Compound  Theory  Valence band offset (CaTiO₃ relative to Ag₂BaSnSe₄) [eV]
calcium titanate (100)/Ag₂BaSnSe₄(010) interface  ML-r²SCAN+rVV10 with HSE06 band edges  -3.2